Estimates from a network trained on simulations for known or invented materials:

ML-r²SCAN+U gives CrFe2O6 [#194] an incompressibility of 137 GPa.

ML-r²SCAN+U predicts that La8GaMn7O24 [Pm-3m] has a shear modulus G of 86 GPa.

ML-r²SCAN+rVV10 gives ML BiOI in contact with W(110) an unrelaxed work of adhesion of 0.8 J/m^2.

ML-r²SCAN gives Ag2PS3 [#14] an effective hole mass of 1.7 m0.

ML-r²SCAN predicts that Co2MnRu4Zn5 [#160] has a shear modulus G of 72 GPa.

ML-r²SCAN predicts that PPd6SnTe [#107] has an incompressibility of 134 GPa.

ML-r²SCAN predicts that Pd8Si2Ir [C2/m] has a plasma frequency ω_p of 3.9 eV.

ML-r²SCAN predicts that amorphous Si78Zr10N12 at 2.745 g/cm³ (remark: a learned potential made the glass) has a static dielectric constant of 20.

ML-r²SCAN gives ClCu2O2TeY2 [#99] a static relative permittivity of 19.

ML-r²SCAN predicts that CrRe on amorphous ZrO2 (remark: a learned potential made the glass) has an unrelaxed W_sep of 3.2 J/m^2.

ML-r²SCAN+rVV10 gives amorphous Mg27Te73 (remark: a learned potential made the glass) an elastic modulus of 26 GPa.

ML-r²SCAN+rVV10 with HSE06 band edges predicts that Pm-3m MgAu(100) on R-3 Y6WO12(10-11) (remark: this method failed a lab check) has a barrier height Φ_Bn of 0.3 eV.

ML-r²SCAN+U+rVV10 predicts that AgCl12In2Mn2Rb2 [#43] has an effective hole mass of 8 m0.

ML-HSE gives amorphous Si–Al–Y–O–N (23.3 at.% Si, 8.8 at.% Al, 6.1 at.% Y, 47.6 at.% O and 14.2 at.% N) (remark: a learned potential made the glass) an estimated electronic gap counting tail states of 4.7 eV.

ML-HSE gives a (100)-oriented In2S2Se surface [#109] (from the bulk band edges) an ionisation energy of 6.4 eV.

ML-r²SCAN+rVV10 predicts that a dilute Sb solute in As [R-3m] has a ΔH_sol (elemental solute reference) of 0.3 eV.